| compound | space group | case | method | remark | result |
|---|---|---|---|---|---|
| (001) RaMg2Pt surface | Cmcm, No. 63 | - | ML-DFT-r2SCAN | - | surface energy 0.65 J/m2 |
| zinc gallate (111) (Fd-3m)/cesium peroxide (011) (Immm) junction | - | - | ML-r2SCAN+rVV10 with HSE06 band edges | - | valence offset (film less substrate) -1.63 eV |
| junction between GaAsP (P fraction 0.625) and AlGaP (Al fraction 0.1875) on GaP(110) | - | - | ML-HSE06 + spin-orbit coupling | this method failed a lab check | electron barrier from the first layer into the second -0.01 eV |
| (01-12) Ra2Ca4Cu3Sb3 surface | P-3m1, No. 164 | - | ML-r2SCAN+rVV10 | - | surface energy 0.62 J/m2 |
| SiAl3 | C2/m, No. 12 | - | ML-DFT-r2SCAN | - | predicted band gap 0.00 eV |
| Cu2CdSiTe4(001) (I-42m)/magnesium antimonate (100) (P42/mnm) | - | - | ML-r2SCAN+rVV10 | this method failed a lab check | work of separation 0.57 J/m² |
| GaAs0.25P0.75/MgS on GaP(001) | - | - | ML-HSE06 + spin-orbit coupling | this method failed a lab check | electron barrier from the first layer into the second 0.10 eV |
| single-layer bismuth oxyiodide/vanadium nitride (100) interface | - | - | ML-r2SCAN+rVV10 | - | unrelaxed work of separation 0.39 J/m² |
| Sr2RuIO6 | R-3, No. 148 | - | ML-DFT-r2SCAN | - | electronic permittivity by r2SCAN 8.3 |
| Y2BC | C2/m | - | ML-DFT-r2SCAN | - | predicted band gap 0.00 eV |
| Ba(BF4)2 | C2/m | Na on Ba's site | ML-r2SCAN with HSE06 band edges | further charges may be stable | transition level above valence band (0/-1) 2.84 eV |
| KLaO2(0001) (R-3m)/gadolinium oxide (110) (Ia-3) junction | - | - | ML-r2SCAN+rVV10 with HSE06 band edges | 4f levels left out | valence offset (film less substrate) 0.88 eV |
| amorphous TaPBON (21.1 at.% Ta, 5.8 at.% P, 3.7 at.% B, 63.2 at.% O and 6.3 at.% N) | - | - | ML-r2SCAN+rVV10 | a learned potential made the glass | Young's modulus 85 GPa |
| Be14Si4P3Ir6Pd15 | P4/nmm, No. 129 | - | ML-DFT-r2SCAN | - | plasma frequency 3.73 eV |
| Ir with Pd in solid solution (650 K) | - | - | ML-DFT-r2SCAN | - | free energy of segregation to grain boundaries -0.34 eV |
| Ce2Ac2O7 | Fd-3m, No. 227 | - | ML-DFT-HSE06 | - | predicted band gap 3.89 eV |
| NbAg5 | Cmmm, No. 65 | - | ML-DFT-r2SCAN | - | shear modulus 36.5 GPa |
| amorphous Ti55Se45 oxynitride with 26% N | - | - | an ML model of a learned potential | - | density 4.28 g/cm³ |
| Rb4Si3SbS6 | P21/c, No. 14 | - | ML-r2SCAN+rVV10 | - | shear modulus 9.0 GPa |
| (001) ReMnGe2 surface | P21, No. 4 | - | ML-DFT-r2SCAN | - | surface energy 1.32 J/m2 |
| amorphous Zr-Te-Ge-As (35 at.% Te, 9 at.% Ge and 3 at.% As, balance Zr) | - | - | ML-DFT-r2SCAN | a learned potential made the glass | static dielectric constant 19.6 |
| Ca2RhIr3Ge4 | P-4m2, No. 115 | - | ML-DFT-r2SCAN | - | energy of formation -0.72 eV/atom |
| (100) ZrPd surface | Cmcm, No. 63 | - | ML-DFT-r2SCAN | - | adsorption energy of CO by r2SCAN -2.11 eV |
| crystalline HfTiC2 on amorphous ZrO2 | - | - | ML-DFT-r2SCAN | a learned potential made the glass; this method failed a lab check | effective work function 4.59 eV |
| CsSrZnH3N4 | P3m1, No. 156 | - | ML-DFT-r2SCAN | - | mean electron mass 0.40 m_e |
| Li6Ba2Ca | C2/m | (201) surface | ML-r2SCAN+rVV10 | - | surface energy 0.44 J/m2 |
| PbBiHfO4Cl | P21/c, No. 14 | - | ML-DFT-r2SCAN | - | static permittivity 30.4 |
| Sr2PtH6 | Fm-3m, No. 225 | - | ML-DFT-r2SCAN | - | static permittivity 10.3 |
| C16H19OP | Pc, No. 7 | - | ML-r2SCAN+rVV10 | - | predicted band gap 3.92 eV |
| Ag2CdGeTe3Se | P-1 | - | ML-DD-r2SCANH with spin-orbit coupling | - | predicted band gap 0.78 eV |
| BaSrNdIO6 | P-1, No. 2 | - | ML-DFT-HSE06 | 4f levels left out | predicted band gap 3.92 eV |
| (150) Sc2MgCo2 surface | Immm, No. 71 | - | ML-DFT-r2SCAN | - | surface energy 1.44 J/m2 |